ML-HSE06 hybrid DFT gives the (010) Cs6Y4Si2Te11 surface (No. 62) (from the bulk band edges) an ionization potential (IP) of 3.5 eV.